Crystal & Space group & Theory & Result \\
\hline
Hf₃Co₄Zn & R-3m & ML-r²SCAN & 12 component of the elastic stiffness tensor in Voigt notation 103 GPa \\
Sr₃Pt₄Ga₄ & Immm & ML-r²SCAN & first (lowest) plasmon energy 12 eV \\
Cd₃S₂Br₅Cl₃ & Fmmm & ML-r2SCAN+rVV10 & binding energy per atom relative to free atoms (SOC included) 2.4 eV/atom \\
Ca₇Sn(BO₃)₆ & R-3 & ML-r²SCAN & strongest infrared line wavenumber 1220 cm⁻¹ \\